HfNB (210) (P4/mbm, tetragonal)
functional: ML-DFT (r2SCAN)
work function: 3.2 eV

Pmn21 Cu2MgSiSe4(110) on I-42d CuInSe2(103)
functional: ML-r²SCAN+rVV10 with HSE06 band edges
valence-band edge of the film above that of the substrate: -0.2 eV

Mg₂TiIn₃NiO₁₀ (Pma2, orthorhombic)
functional: ML-r²SCAN+U
bulk elastic modulus: 164 GPa

LaSc3Mo2C6 (P21/m), (010) surface
functional: ML-DFT (r2SCAN)
work function: 3.2 eV

Cu₃UO₃ (Pnma, orthorhombic), Va_O center, optimal growth conditions for forming the defect
functional: ML-r²SCAN with HSE06 band edges
remark: further charges may be stable
E_form (E_F at midgap): 2.0 eV

BeF₂(011̄1) on top of Ba₂ZrS₄(001)
functional: ML-r²SCAN+rVV10 with HSE06 band edges
valence-band edge of the film above that of the substrate: -5.1 eV

CuNi₂Sb₆ (Immm, orthorhombic)
functional: ML-r²SCAN+U
estimated bandgap: 0.0 eV

C₁₄H₁₂CdN₈S₂ (C2/c, monoclinic)
functional: ML-r²SCAN+rVV10
electron effective mass: 6 mₑ

ZrCu5 on BP(110)
functional: ML-DFT (r2SCAN)
specific interfacial energy: 1.2 J/m2

Lu2MgCu2GeSeS6 (Cm), Cu vacancy
functional: ML-r²SCAN with HSE06 band edges
remark: further charges may be stable
transition level ε(1-/0) measured from the VBM: 0.1 eV

NaSbO3/CaSnO3 on NdGaO3(001)
functional: an ML model of a dielectric-dependent hybrid + SOC
remark: this method failed a lab check
conduction-band edge of the second layer above that of the first layer: 1.9 eV

amorphous Sb22Ge25S53
functional: ML-r²SCAN+D3
remark: a learned potential made the glass
per-atom formation energy: -0.2 eV per atom